ML estimates for real and hypothetical materials (not simulated directly):

CdMoN$_3$ (P1), V$_{N}$ defect; ML-DD-RSH-CAM (remark: further charges may be stable); charge-state transition level (+/0) referenced to the VBM: 1.00 eV
GeCl$_2$ (2L); ML-r2SCAN+rVV10 (remark: this method failed a lab check); separation energy per unit area: 0.208 J m⁻²